# Surrogate-model predictions for possibly hypothetical materials (not simulated directly)

ML-r2SCAN predicts that LaNi2Mo9 [P6/mmm] has a plasma frequency of 3.68 eV.
ML-r2SCAN predicts that SrCaNi2Ge4 [Amm2] has a plasma frequency of 4.68 eV.
ML-r2SCAN predicts that Mg2TmIn4Sn [I4/mmm] has a plasma frequency of 6.37 eV.
ML-r2SCAN gives Pt7Sb3 [I4/mmm] a plasma frequency of 3.63 eV.